Estimated by a model fitted to DFT

Crystal, Space group, Case, Functional, Migration barrier [eV]
4H-SiC, P63mc, "Ta–vacancy pair moving on the Si sublattice, 1- charge state", estimated HSE06, 4.79